Machine-learning estimates, not calculations

formula, method, remark, work of separation [J/m²]
tribarium silicate (112) (I4/mcm) covered by vanadium aluminum carbide (0001) (P6_3/mmc), estimated r2SCAN+rVV10, this method failed a lab check: work of separation, 0.84
silicon nitride (10-10) (P31c) covered by zirconium monogermanide (110) (Pnma), estimated r2SCAN+rVV10, this method failed a lab check: work of separation, 2.9